Machine-learning estimates, not calculations

| Compound | Functional | Remark | Work of separation [J/m²] |
|---|---|---|---|
| rock salt-type TiN(110)–CuAu(101) interface | ML-estimated r2SCAN+rVV10 | this method has passed no lab check, and failed one on pairs that react | 2.59 |
| AgMg(110) on Si2N2O(010) (sinoite structure) | ML-estimated r2SCAN+rVV10 | this method failed its lab check | 1.65 |
| VS4(11-1) (C2/c)/PbBr2(001) (Pnma) | ML-estimated r2SCAN+rVV10 | - | 0.27 |
| Nd2O2Se(0001) (P-3m1)/InGaO3(0001) (P63/mmc) | ML-estimated r2SCAN+rVV10 | - | 1.23 |
| ScB2(0001) (P6/mmm)/KInTe2(100) (I4/mcm) | ML-estimated r2SCAN+rVV10 | this method failed a lab check: work of separation | 1.8 |
| P-3m1 TiS2(0001) on P63/m Si3N4(11-20) | ML-estimated r2SCAN+rVV10 | - | 0.88 |
| CoSi2(111) (Fm-3m)/LaTe(100) (Fm-3m) | ML-estimated r2SCAN+rVV10 | - | 1.84 |
| ZrTe2(0001) (P-3m1)/Ga2AsP(100) (P-4m2) [zincblende (110)] | ML-estimated r2SCAN+rVV10 | this method failed a lab check: work of separation | 0.25 |